Neural-network predictions for possibly hypothetical materials:

Compound	Symmetry	Functional	Mean sound speed [km/s]
YRuSi	Pnma	ML-r²SCAN	3.26
In₆AgRh	P4/mmm	ML-r²SCAN	1.58
B(OH)2Br	P21/m	ML-r²SCAN	2.21
LaZn₂Sb₂	P-3m1	ML-r2SCAN+rVV10	1.87